Estimates, from a fitted model

For each compound: ML-estimated thermal conductivity λ [W/(m K)]; ML-estimated bulk modulus [GPa]; ML-estimated highest zone-center phonon frequency [cm-1]
CeAsNi4, 13, 135, 284
Nb2PdS6, 13, 51, 443
Cd₀.₁Mn₀.₉Te, 1.6, 36.9, 198
Mn₃Si₁.₉₆Ge₀.₀₄Te₆, 1.6, 27.2, 475
PbVS2, 4.1, 65, 382
As0.95Sb0.05, 3.6, 41.5, 257
La₁.₇₅Pr₀.₂₅Te₂.₅₆₆, 1.0, 58, 162
Gd₂.₉₇Pb₀.₀₃Fe₅O₁₂, 4.4, 157, 729
In0.97Ga0.03Sb, 8, 46.9, 191
Rb₂KBTe₆Sb₂, 0.47, 14.9, 538
monoclinic Fe₂Se₃O₁₂ (P2₁/c, no. 14), 4.1, 46.4, 972
LiNbS3, 1.7, 51, 446
Cd₂SiSnAs₄, 3.1, 67, 393
RbInTe3S8, 0.75, 18.8, 397
TmGeO3 (R-3), 8, 136, 763
Mn₁.₁₃Sb₀.₃₃As₀.₆₇, 5.9, 36.7, 248
Y₃P, 2.0, 62, 272
Ca1.004Mg0.982Mn0.0026Fe0.011Cu0.0004C2O6 (R-3), 5.7, 98, 1461
ErGaO3, 7.0, 186, 694
Yb₅Pt₇, 16, 152, 194
BaLa₂GeSe₆, 0.63, 46.6, 270
BeRh₁.₉₈Sc₀.₀₂O₄, 13, 222, 771
Mn₀.₀₃Fe₀.₉₇Ge, 3.7, 138, 304
LiTlI2, 0.37, 15.1, 200
KF₀.₉₄Br₀.₀₆, 4.4, 30.5, 211
Ba4GdBi3O10, 0.9, 62, 632
Tl3SbSe3 (R3m), 0.32, 19.2, 205
TlNb₃Se₂O₁₂, 1.4, 56, 963
Ge3Pr2Te9, 0.64, 29.3, 233
trigonal Nd₄Mn₂As₅ (P3̄m1, no. 164), 2.2, 71, 233
SrCoBiS₃F, 0.9, 47.8, 416
Ga2Os, 7.7, 197, 286